1. Ag2Sb [P4/nmm, #129], Ag–Sb exchange defect, charge: 0: ML-r2SCAN E_f (close antisite pair) 0.84 eV
2. Si0.91Mg0.05Ta0.04O1.97 glass: ML-r2SCAN+rVV10 (remark: a learned potential made the glass) mass per unit volume 2.45 g/cc
3. PtRh2Si [F-43m, #216]: ML-r2SCAN resistivity ρ at 300 K 20.3 micro-ohm cm
4. BePSbSr2 [P21/m, #11], at 300 K: ML-r2SCAN+rVV10 lattice thermal conductivity κl in the absence of isotopic disorder 3.5 W m-1 K-1
5. Mg2Se9Sr2Zn7(100) [Pnma, #62]: ML-r2SCAN+rVV10 surface formation energy 0.61 J m⁻²
6. amorphous Hf60Te26Ti14 oxide: ML-r2SCAN (remark: a learned potential made the glass) static relative permittivity 18.7
7. amorphous Ge26Si13Sb32Te29: ML-r2SCAN (remark: a learned potential made the glass) static relative permittivity 27.6
8. LaPtAlSi2 [I4mm], (001) surface: ML-r2SCAN vacuum work function 3.38 eV
9. Ra4La15Bi3P3S13 [R-3m]: ML-r2SCAN+rVV10 B0 64 GPa
10. LuSi9AuSeO18 [P21]: ML-HSE06 estimated band gap Eg 3.87 eV
11. Sn0.42In0.34Al0.24O1.71 glass: ML-r2SCAN+rVV10 (remark: a learned potential made the glass) mass per unit volume 6.06 g/cc
12. K2AlBrF7 [P63]: ML-HSE06 estimated band gap Eg 3.38 eV